All values below are estimates from a machine-learned model of what the named method would give, not calculations or measurements. Some random noise has been added.

According to ML-DFT (r2SCAN), the interface segregation energy (lowest-energy interface site minus semiconductor bulk site) for interstitial O at the Re$_2$P/Si(001) interface (remark: an idealized interface) equals -1.3 eV.
The table lists the ML-DFT (r2SCAN) dopant segregation energy (positive if the dopant prefers the semiconductor interior to every interface site) for interstitial Zr sitting between the Ni$_3$Ge film and the Si(110) surface (remark: an idealized interface) as -3.29 eV.
At the ML-r²SCAN+rVV10 level, the separation energy per unit area (after relaxation, impurity kept on the side that minimizes the energy) for TaB(111) (CrB type) coated with Na(110), with 9.8e14 atoms/cm² of N at the boundary (remark: this method has passed no lab check, and failed one on pairs that react) is about 2.06 J/m2.
Method: ML-hybrid DFT (HSE06); property: binding energy of the complex (neutral defects, energy released on pairing); structure: a Cu–Zr defect pair (Cu_Ge–Zr_i) in diamond-cubic germanium; value: 2.62 eV.
The binding energy (positive if they attract) (between neutral defects) obtained with ML-hybrid DFT (HSE06) for the F_{i}–Te_{As} pair in CuAu-I ordered InGaAs2 (P-4m2, chemically ordered alloy) is about 1.09 eV.
If ML-hybrid DFT (HSE06) is used for H at an interstitial site complexed with Mn on the Si site in sinoite (disilicon dinitride oxide), the resulting pair binding energy (energy released on pairing) for neutral defects is 4.53 eV.
If you need the dopant segregation energy (best interface site relative to the semiconductor interior, negative if the interface is preferred) for interstitial Mn at the interface of Cr$_3$Si on Si(110) (remark: an idealized interface), ML-DFT (r2SCAN) gives -2.5 eV.
The ML-hybrid DFT (HSE06) data give the Eb (neutral defects, energy cost of separating the pair) for a vacancy–carbon defect pair (V_Si–C_Si) in zinc-blende Si0.5Ge0.5 (ordered alloy structure) as 0.3 eV.
Density functional theory with ML-r²SCAN+rVV10 puts the work of adhesion (energy per area to part the interface into relaxed surfaces, leaving the impurity where the energy is lower) for the NiAl(110)/YF$_3$(010) (β-YF3 type) stack with Mn at 0.44 monolayer coverage between the layers (remark: this method failed a lab check: a work of adhesion's change between two substrates) at 1.2 J/m2.
Method: ML-hybrid DFT (HSE06); property: E_b (positive = bound) for neutral pair from neutral constituents; structure: a defect pair of the Cr interstitial and the C interstitial in Si; value: 1.44 eV.
As for the first-neighbour pair formed by the Bi-on-S substitution and an added Ni atom on top of the layer in single-layer WS$_2$, the binding energy (cost of moving the two defects far apart, all species neutral) with ML-hybrid DFT (HSE06) comes out at 1.44 eV.
The ML-hybrid DFT (HSE06) stepwise interstitial binding energy for an interstitial Fe atom trapped by the dopant-decorated vacancy Sb3V in diamond cubic elemental silicon (remark: all defects neutral) is about 1.8 eV.
This section concerns the interface between Mo(110) and TiO2-terminated SrTiO$_3$(001) (cubic perovskite type) containing a sheet density of 6.6e14 C atoms per cm² (remark: this method failed a lab check: a work of adhesion's change between two substrates), whose work of separation (relaxed separated slabs minus the joined interface, per unit area, with the impurity on its preferred side) in ML-r²SCAN+rVV10 is 1.15 J/m2.
